Output of a DFT surrogate for materials that may not exist (not calculations):

With ML-DFT-r2SCAN, we obtain for PbInNiMn2 (No. 123) a shear elastic modulus of 36.0 GPa.
Calculations on Ga4AuPtSr2 (No. 38) with ML-DFT-r2SCAN yield a shear elastic modulus of 29.5 GPa.
Calculations on TaRu3Ba4O12 (No. 166) with ML-DFT-r2SCAN yield a shear elastic modulus of 57 GPa.
With ML-DFT-r2SCAN, we obtain for Hf3Pd4Ge2Si2 (Immm) a shear elastic modulus of 87 GPa.